Predictions of a model fitted to DFT.

According to ML-HSE06, tetragonal MgZn₂P₂ (P4₂/nmc, tetragonal) has an electronic part of the relative permittivity (ε_el) of 9.9. At the ML-r2SCAN+rVV10 with HSE06 band edges level, monolayer ZrS₂ supported on Td-MoTe₂ (remark: this method failed a lab check) shows an n-SBH of 0.27 eV. According to ML-r2SCAN, cubic CsCl (Fm3̄m, cubic) has a high-frequency dielectric constant ε_∞ (r2SCAN) of 2.36. According to ML-r2SCAN, an isolated In impurity in α-W has a solution energy relative to the elemental solute of 1.98 eV. According to ML-HSE06 + spin-orbit coupling, the interface of Hg₀.₅Zn₀.₃₇₅Mg₀.₁₂₅S with In₀.₁₂₅Al₀.₆₈₇₅Ga₀.₁₈₇₅As (substrate: GaAs(001)) (remark: this method failed a lab check) has a hole barrier from Hg₀.₅Zn₀.₃₇₅Mg₀.₁₂₅S into In₀.₁₂₅Al₀.₆₈₇₅Ga₀.₁₈₇₅As of -0.85 eV. According to ML-r2SCAN, a-Pt₈₆P₈B₆ (remark: a learned potential made the glass) has a ρ of 14.28 g cm⁻³. At the ML-r2SCAN+rVV10 level, triclinic C₂₀H₂₄N₄O₆ (P1̄, triclinic) shows a predicted band-gap energy of 2.75 eV. At the ML-HSE06 level, CuC10Br2H8Ga2Cl2 (P-1) shows a predicted band-gap energy of 2.52 eV. According to ML-r2SCAN, melt-quenched amorphous Si₃₈Ag₁₆S₄₆ (remark: a learned potential made the glass) has a dielectric constant κ (static) of 11.1. According to ML-r2SCAN+rVV10, rhombohedral BiGeAsSb (R3m, rhombohedral) has an incompressibility of 41.4 GPa. According to ML-r2SCAN+rVV10 with HSE06 band edges, the rhombohedral AgScO₂(011̄2)/monoclinic CaTiSiO₅(100) interface has a hole barrier from AgScO₂ into CaTiSiO₅ of 1.98 eV. At the ML-r2SCAN level, rhombohedral Ac₆UO₁₂ (R3̄, rhombohedral) (remark: without LO-TO splitting) shows a highest optical phonon frequency at Γ of 650 cm⁻¹.